Approximate values from a learned model for possibly hypothetical materials (not calculations).

Q: What does ML-r2SCAN+U+rVV10 give for Bi2NiFeO6 (P-31m)?
A: The B0 is 150 GPa.

Q: What does ML-r2SCAN meta-GGA give for In18Bi2Sb3Pd36Au6 (P1)?
A: The B0 is 130 GPa.

Task: estimate the ML-r2SCAN meta-GGA result for HfVN3O12 (I-4).
Answer: B0 27.4 GPa

Task: estimate the ML-r2SCAN meta-GGA result for AlCo3Mn (P21/m).
Answer: B0 169 GPa

Task: estimate the ML-r2SCAN meta-GGA result for BeMg12S13 (P-1).
Answer: B0 77 GPa

Q: What does ML-r2SCAN+rVV10 give for Nb2Si3Ge3Sb2O12 (Amm2)?
A: The B0 is 64 GPa.

Q: What does ML-r2SCAN+U give for Cu2KO4 (I41/a)?
A: The B0 is 53 GPa.

Task: estimate the ML-r2SCAN+rVV10 result for ordered RbSc3Sn0.5Ge0.5Te3 (Fm-3m).
Answer: B0 47.2 GPa

Q: What does ML-r2SCAN+U+rVV10 give for Fe5Ga2Ta6Ca6O30 (C2/c)?
A: The B0 is 156 GPa.

Task: estimate the ML-r2SCAN+rVV10 result for SrTl4Se7 (Pmn21).
Answer: B0 23.8 GPa

Task: estimate the ML-r2SCAN meta-GGA result for SnTaSbI2O10 (P-1).
Answer: B0 63 GPa

Q: What does ML-r2SCAN meta-GGA give for ordered Na0.5Li1.5CaF4 (C2/m)?
A: The B0 is 57 GPa.